## Ge0.9375Sn0.0625/Si0.09375Ge0.90625 on Si0.75Ge0.25(001)
ML-HSE06 + spin-orbit coupling results
remark: this method failed a lab check
conduction band offset ΔEc (positive if lower in Ge0.9375Sn0.0625): 0.01 eV

## Al0.9375Ga0.0625N/In0.125Ga0.875N on GaN(0001)
ML-HSE06 + spin-orbit coupling results
remark: this method failed a lab check
conduction band offset ΔEc (positive if lower in Al0.9375Ga0.0625N): -1.56 eV

## In0.625Ga0.375As/AlAs on GaAs(001)
ML-HSE06 + spin-orbit coupling results
remark: this method failed a lab check
conduction band offset ΔEc (positive if lower in In0.625Ga0.375As): 0.60 eV

## interface of Ge1−xSnx (x = 0.125) with InxGa1−xP (x = 0.375) on a (001) InP substrate
ML-HSE06 + spin-orbit coupling results
remark: this method failed a lab check
conduction band offset ΔEc (positive if lower in Ge0.875Sn0.125): 0.45 eV

## interface of In0.3125Ga0.6875As0.9375P0.0625 with InAs1−xPx (x = 0.5) on a (001) In0.4375Al0.5625As substrate
ML-HSE06 + spin-orbit coupling results
remark: this method failed a lab check
conduction band offset ΔEc (positive if lower in In0.3125Ga0.6875As0.9375P0.0625): -0.01 eV

## interface of In0.8125Ga0.1875As0.5625P0.4375 with AlxGa1−xSb (x = 0.8125) on a (001) ZnTe substrate
ML-HSE06 + spin-orbit coupling results
remark: this method failed a lab check
conduction band offset ΔEc (positive if lower in In0.8125Ga0.1875As0.5625P0.4375): 1.14 eV

## interface of ZnTe with Hg0.3125Zn0.6875Se0.1875Te0.8125 on a (110) InAs substrate
ML-HSE06 + spin-orbit coupling results
remark: this method failed a lab check
conduction band offset ΔEc (positive if lower in ZnTe): -0.85 eV

## InAs0.5625P0.4375/GaAs0.0625Sb0.9375 on InP0.375Sb0.625(001)
ML-HSE06 + spin-orbit coupling results
remark: this method failed a lab check
conduction band offset ΔEc (positive if lower in InAs0.5625P0.4375): 0.47 eV

## interface of AlP1−xSbx (x = 0.375) with Si1−xGex (x = 0.375) on a (001) Al0.625Ga0.375As substrate
ML-HSE06 + spin-orbit coupling results
remark: this method failed a lab check
conduction band offset ΔEc (positive if lower in AlP0.625Sb0.375): -0.20 eV

## In0.0625Al0.375Ga0.5625N/AlN on Al0.1875Ga0.8125N(0001)
ML-HSE06 + spin-orbit coupling results
remark: this method failed a lab check
conduction band offset ΔEc (positive if lower in In0.0625Al0.375Ga0.5625N): 1.18 eV

## Al0.8125Ga0.1875Sb/AlAs0.3125Sb0.6875 on InP(001)
ML-HSE06 + spin-orbit coupling results
remark: this method failed a lab check
conduction band offset ΔEc (positive if lower in Al0.8125Ga0.1875Sb): -0.01 eV

## In0.625Al0.375As0.75P0.25/In0.8125Ga0.1875As0.4375P0.5625 on In0.625Al0.375As(001)
ML-HSE06 + spin-orbit coupling results
remark: this method failed a lab check
conduction band offset ΔEc (positive if lower in In0.625Al0.375As0.75P0.25): -0.32 eV

## interface of Ge1−xSnx (x = 0.125) with Si0.0625Ge0.84375Sn0.09375 on a (110) Ge0.9Sn0.1 substrate
ML-HSE06 + spin-orbit coupling results
remark: this method failed a lab check
conduction band offset ΔEc (positive if lower in Ge0.875Sn0.125): 0.08 eV

## interface of Si1−xGex (x = 0.46875) with Si1−xGex (x = 0.1875) on a (001) Si0.09375Ge0.90625 substrate
ML-HSE06 + spin-orbit coupling results
remark: this method failed a lab check
conduction band offset ΔEc (positive if lower in Si0.53125Ge0.46875): -0.26 eV

## interface of GaAs1−xSbx (x = 0.625) with AlAs0.375P0.5625Sb0.0625 on a (110) AlP0.8125Sb0.1875 substrate
ML-HSE06 + spin-orbit coupling results
remark: this method failed a lab check
conduction band offset ΔEc (positive if lower in GaAs0.375Sb0.625): -0.07 eV

## interface of In0.25Al0.0625Ga0.6875As with InP on a (001) In0.75Al0.25As substrate
ML-HSE06 + spin-orbit coupling results
remark: this method failed a lab check
conduction band offset ΔEc (positive if lower in In0.25Al0.0625Ga0.6875As): 0.25 eV

## interface of InxGa1−xAs (x = 0.625) with GaSb on a (001) InAs substrate
ML-HSE06 + spin-orbit coupling results
remark: this method failed a lab check
conduction band offset ΔEc (positive if lower in In0.625Ga0.375As): 0.88 eV

## interface of GaAs with In0.25Al0.0625Ga0.6875As0.75Sb0.25 on a (001) InP substrate
ML-HSE06 + spin-orbit coupling results
remark: this method failed a lab check
conduction band offset ΔEc (positive if lower in GaAs): 0.01 eV

## interface of CdxMg1−xS (x = 0.0625) with Ge1−xSnx (x = 0.125) on a (110) Si substrate
ML-HSE06 + spin-orbit coupling results
remark: this method failed a lab check
conduction band offset ΔEc (positive if lower in Cd0.0625Mg0.9375S): -0.68 eV

## interface of In0.375Al0.625As0.5625Sb0.4375 with InxAl1−xAs (x = 0.0625) on a (001) InAs substrate
ML-HSE06 + spin-orbit coupling results
remark: this method failed a lab check
conduction band offset ΔEc (positive if lower in In0.375Al0.625As0.5625Sb0.4375): -0.16 eV

## interface of In0.25Al0.1875Ga0.5625As with InxAl1−xAs (x = 0.25) on a (001) GaAs substrate
ML-HSE06 + spin-orbit coupling results
remark: this method failed a lab check
conduction band offset ΔEc (positive if lower in In0.25Al0.1875Ga0.5625As): 0.20 eV

## interface of InxGa1−xAs (x = 0.875) with InAs1−xPx (x = 0.625) on a (001) InP substrate
ML-HSE06 + spin-orbit coupling results
remark: this method failed a lab check
conduction band offset ΔEc (positive if lower in In0.875Ga0.125As): 0.28 eV

## interface of InxGa1−xP (x = 0.25) with Zn0.25Mg0.75Se0.75Te0.25 on a (001) Zn0.25Cd0.75Se substrate
ML-HSE06 + spin-orbit coupling results
remark: this method failed a lab check
conduction band offset ΔEc (positive if lower in In0.25Ga0.75P): 0.50 eV

## interface of InxGa1−xAs (x = 0.375) with InxGa1−xP (x = 0.1875) on a (001) Al0.4375Ga0.5625P substrate
ML-HSE06 + spin-orbit coupling results
remark: this method failed a lab check
conduction band offset ΔEc (positive if lower in In0.375Ga0.625As): 0.46 eV

## interface of ZnxCd1−xSe (x = 0.3125) with InxAl1−xAs (x = 0.0625) on a (001) InP substrate
ML-HSE06 + spin-orbit coupling results
remark: this method failed a lab check
conduction band offset ΔEc (positive if lower in Zn0.3125Cd0.6875Se): 0.68 eV

## interface of In0.25Ga0.75As0.75Sb0.25 with InxGa1−xSb (x = 0.3125) on a (001) Zn0.625Cd0.375Se substrate
ML-HSE06 + spin-orbit coupling results
remark: this method failed a lab check
conduction band offset ΔEc (positive if lower in In0.25Ga0.75As0.75Sb0.25): 0.40 eV

## interface of CdxMg1−xS (x = 0.4375) with Sn on a (001) GaAs substrate
ML-HSE06 + spin-orbit coupling results
remark: this method failed a lab check
conduction band offset ΔEc (positive if lower in Cd0.4375Mg0.5625S): 0.01 eV

## interface of AlAs1−xSbx (x = 0.25) with ZnSe1−xTex (x = 0.0625) on a (001) AlAs0.25Sb0.75 substrate
ML-HSE06 + spin-orbit coupling results
remark: this method failed a lab check
conduction band offset ΔEc (positive if lower in AlAs0.75Sb0.25): -0.28 eV

## Al0.875Ga0.125As0.1875P0.6875Sb0.125/AlAs0.0625P0.9375 on GaAs(001)
ML-HSE06 + spin-orbit coupling results
remark: this method failed a lab check
conduction band offset ΔEc (positive if lower in Al0.875Ga0.125As0.1875P0.6875Sb0.125): -0.21 eV

## interface of AlAs1−xSbx (x = 0.125) with InP on a (001) GaAs substrate
ML-HSE06 + spin-orbit coupling results
remark: this method failed a lab check
conduction band offset ΔEc (positive if lower in AlAs0.875Sb0.125): -0.26 eV

## interface of AlP1−xSbx (x = 0.75) with In0.0625Al0.9375As0.3125Sb0.6875 on a (001) InAs substrate
ML-HSE06 + spin-orbit coupling results
remark: this method failed a lab check
conduction band offset ΔEc (positive if lower in AlP0.25Sb0.75): 0.17 eV

## interface of GaAs with Al0.8125Ga0.1875As0.8125Sb0.1875 on a (001) In0.25Al0.75As substrate
ML-HSE06 + spin-orbit coupling results
remark: this method failed a lab check
conduction band offset ΔEc (positive if lower in GaAs): 0.40 eV